Estimated by a model fitted to DFT

Compound & Case & Method & Binding energy (positive if they attract) (Cu_Hf(-1) + P_O(+3) → Cu_Hf–P_O(+2)) [eV] \\
\hline
ferroelectric orthorhombic HfO2 & Cu on Hf's site next to P on O's site & ML-predicted HSE06 & 4.79 \\